Machine-learning estimates, not calculations

formula, symmetry, system, functional, result
zinc-blende GaAs, F-43m, complex formed by antisite Ga on the As sublattice and the C interstitial (Ga_{As}–Cᵢ), ML-predicted HSE, E_bind for E_F at the VBM (positive = bound) 1.57 eV
beta-Ga2O3, C2/m, F on O's site next to La on Ga's site, ML-HSE, E_bind for neutral defects (positive = bound) 0.25 eV